Machine-learning estimates, not calculations

Compound, Functional, Remark, Work of separation [J/m²]
Fe(110) (Im-3m)/KLaO2(0001) (R-3m) stack, surrogate r²SCAN+rVV10, this method failed a lab check: work of separation, 0.51